Estimated by a model fitted to DFT

estimated r2SCAN gives migration of interstitial Ta in Ge in Fd-3m (diamond-cubic, charge -1) a migration enthalpy of 1.64 eV.
ML-estimated r2SCAN predicts that Ga atom at an interstitial site with charge +3 in zinc-blende ZnS has a diffusion barrier of 1.25 eV.
ML-predicted r2SCAN gives the +1 state of Cu atom at an interstitial site in Sc2O3 (bixbyite) a migration barrier of 0.83 eV.
surrogate r2SCAN predicts that yttrium migration by the interstitial mechanism in Si2N2O in Cmc21 (orthorhombic, charge +3) has a hopping barrier for long-range diffusion of 1.3 eV.
ML-r2SCAN gives interstitial vanadium diffusion in bulk 2H-molybdenum disulfide (+2 charge state) a migration barrier of 1.41 eV.
ML-estimated HSE06 predicts that migration of interstitial Si in C in Fd-3m (diamond-cubic, charge +4) has a kinetic barrier to long-range diffusion of 2.85 eV.
ML-r2SCAN predicts that interstitial Pt diffusion in GaP in F-43m (zinc-blende, charge +2) has a kinetic barrier to long-range diffusion of 1.03 eV.
ML-r2SCAN gives As migration by the interstitial mechanism in TiO2 in I41/amd (anatase, charge +3) an activation energy for migration of 1.39 eV.
ML-estimated HSE06 predicts that interstitial Co atoms in the +2 charge state in SiC in P63mc (4H) has a migration energy of 2.43 eV.
ML-predicted HSE06 gives the +5 state of Re_int in β-Ga2O3 a kinetic barrier to long-range diffusion of 1.67 eV.
estimated HSE06 gives the 0 state of Nb interstitial in GeO2 in P3121 (α-quartz) a migration barrier of 0.98 eV.
ML-estimated r2SCAN gives migration of interstitial C in Al2O3 in R-3c (corundum, charge 0) a long-range migration barrier of 2.55 eV.
ML-predicted r2SCAN gives C(i) in charge state +4 in zinc-blende InP a migration energy of 1.72 eV.
ML-predicted HSE06 predicts that the Ti interstitial in charge state +4 in AlN in P63mc (wurtzite) has a migration energy of 2.1 eV.
surrogate r2SCAN predicts that W_int carrying total charge 0 in BeO in P63mc (wurtzite) has an energy barrier for diffusion (excluding formation) of 1.83 eV.
ML-HSE06 gives Lu on Ga moving with a neighbouring V_Ga with charge -3 in GaN in P63mc (wurtzite) a migration energy of 2.53 eV.
surrogate r2SCAN gives Mo atom at an interstitial site, q = 0 in BAs in F-43m (zinc-blende) a migration barrier of 2.56 eV.
ML-predicted r2SCAN predicts that the -1 state of Au atom at an interstitial site in YF3 (orthorhombic) has a migration energy of 0.93 eV.
ML-HSE06 gives interstitial Mn in charge state +1 in In2O3 in Ia-3 (bixbyite) a migration barrier of 0.74 eV.
ML-predicted r2SCAN gives vacancy-mediated chlorine diffusion in TaC in Fm-3m (rock-salt, on C's site, paired with a vacancy of C) a kinetic barrier to long-range diffusion of 3.27 eV.
ML-r2SCAN gives F_As + V_As complex, q = +3 in zinc-blende AlAs a diffusion barrier of 2.37 eV.
ML-HSE06 predicts that Ge(Zn) diffusing via V(Zn) in charge state -2 in wurtzite ZnO has a long-range migration barrier of 1.39 eV.
ML-predicted r2SCAN gives the Sc interstitial, q = +3 in La2O3 (hexagonal) a migration enthalpy of 1.36 eV.
ML-r2SCAN predicts that Be_Zn + V_Zn complex in charge state -2 in zinc-blende ZnSe has a migration barrier of 1.49 eV.